These calculated values have been blurred a little, so none is exact.

The value we adopt for the approximate DFT-HSE06 2D migration barrier in the (0 0 1) plane of B hopping between interstitial positions in rhombohedral AlLaO3 (+3 charge state) is 1.19 eV.
We report the approximate r2SCAN+rVV10 with HSE06 band edges CBO (HfSe2 − ZrS2) for the 2D heterostructure HfSe2/ZrS2 as about -0.01 eV.
What does approximate DFT-HSE06 give for the (2-/3-) charge transition level above the VBM of Lu on Hf's site next to Ti on Hf's site in monoclinic HfO2 (P21/c)? about 5.65 eV.
For Ge hopping between interstitial positions in rutile SnO2 (+4 charge state), we find the approximate DFT-r2SCAN migration energy barrier along the [0 0 1] direction to be about 0.59 eV.
Estimated migration barrier in all three dimensions for Sn hopping between interstitial positions in bixbyite Sc2O3 (+4 charge state) (approximate DFT-r2SCAN): about 2.4 eV.
For B substituting for Si next to B substituting for Si in β-Si3N4, we find the approximate DFT-r2SCAN pair binding energy for B(Si)^{-} + B(Si)^{-} → (B(Si)–B(Si))^{2-} (> 0 is attractive) to be -1.01 eV.
Approximate HSE06 + SOC puts the CBO (In0.1875Al0.8125As − In0.75Ga0.25As0.1875P0.8125) for the In0.75Ga0.25As0.1875P0.8125/Al0.8125In0.1875As heterojunction on In0.1875Al0.8125As(001) at 0.4 eV.
Turning to Be substituting for In next to Be substituting for In in InP, the approximate DFT-HSE06 pair binding energy for EF at midgap (> 0 is attractive) amounts to -0.46 eV.
As for Mn hopping between interstitial positions in zircon-type HfSiO4 (neutral, unpaired electrons: 3), the upper bound for the barrier height of long-range 3-D migration with approximate DFT-r2SCAN comes out at 2.45 eV.
What does approximate r2SCAN with HSE06 band edges give for the Schottky barrier Φp of ScNi2Ga/6H-SiC(000-1) (remark: this method failed its lab check)? 2.5 eV.
Next is a Σ5(310) grain boundary in Ir with Si in hole 1, where approximate r2SCAN (Ansatz, on a learned potential's structure, mesh ang: 32) puts the grain boundary segregation energy per defect at -1.15 eV.
The approximate DFT-r2SCAN functional places the bulk-to-interface segregation energy ΔE_seg (GaAs bulk reference) for Sc in place of Ga or In at the interface of In0.5Ga0.5P on GaAs(001) (0.78×10¹⁴ per cm²) at about -0.3 eV.
For the indium impurity in a cavity of the amorphous Ti0.50Si0.50 overlayer at its contact with the silicon substrate (site 2, neighbouring 2 Ti and 7 Si, sample 25), we find the approximate r2SCAN (VASP, relaxed, spin orbit: False) electron injection barrier shift to be 0.20 eV.
